formula; symmetry; theory; result
hexagonal MoO3; P63cm; ML-HSE06; electronic permittivity 4.79
trigonal RuScCsO4; P31c; ML-r2SCAN; electronic permittivity by r2SCAN 4.66
tetragonal Ni2YBa2TlO7; P4/mmm; ML-HSE06; electronic permittivity 4.81
Gd2CI2; P-62m; ML-r²SCAN+rVV10 and HSE06; electronic permittivity 7.79
In4Ge5Bi6O25; P63/mmc; ML-r2SCAN; electronic permittivity 4.40
triclinic Ga3O4F; P-1; ML-HSE06; electronic permittivity 3.34
monoclinic Ir2Cs3Fr3F12; Pc; ML-HSE06; electronic permittivity 2.35
Mg3SeS2; Cc; ML-HSE06; electronic permittivity 3.91
monoclinic Ti2Dy2S5Se2; C2/m; ML-r2SCAN; electronic permittivity 10.7
monoclinic CdNa2GeSe2S2; C2; ML-r²SCAN and r²SCAN+rVV10; electronic permittivity 4.86
orthorhombic FeRbBr4; Pnma; ML-HSE06; electronic permittivity 3.11
triclinic GaBa2O3; P1; ML-HSE06; electronic permittivity 4.24